Estimates for ideal, clean interfaces

When HfIr$_3$(100) deposited on monoclinic MoO$_2$(010) is calculated with ML-predicted r2SCAN+rVV10, the work of separation is 2.95 J m⁻².

When InGaAs$_2$(100) [zincblende (110)] deposited on SrCl$_2$(111) is calculated with ML-predicted r2SCAN+rVV10, the work of separation is 0.33 J m⁻².

When Fm-3m ThP(100) on Fm-3m NbC(100) is calculated with ML-predicted r2SCAN+rVV10, the work of separation is 1.4 J m⁻².

When I4/mcm Mo2B(001) on Fm-3m MgS(100) is calculated with ML-predicted r2SCAN+rVV10 (remark: this method failed a lab check: work of separation), the work of separation is 1.96 J m⁻².

We ran ML-predicted r2SCAN+rVV10 on cubic La(100) deposited on MgAg(110) and found that its work of separation is 1.76 J m⁻².

We ran ML-predicted r2SCAN+rVV10 on Ti$_2$Se(100) deposited on Li$_2$AgSb(110) (remark: this method failed a lab check: work of separation) and found that its work of separation is 1.65 J m⁻².

When Y$_2$C(10$\bar{1}$4) deposited on Pt(111) is calculated with ML-predicted r2SCAN+rVV10, the work of separation is 4.02 J m⁻².

When MgO(100) deposited on FeAs$_2$(010) is calculated with ML-predicted r2SCAN+rVV10, the work of separation is 0.46 J m⁻².